ML-r2SCAN+U gives orthorhombic Cu2 Gd4 La1 Ni1 O12 [Immm] a largest atomic magnetic moment of 7 Bohr magnetons.
ML-DFT-r2SCAN predicts that tetragonal Sc3ZnAg2 intermetallic [P4/mmm] has an Im ε_inter at ħω = 0.5 eV of 45.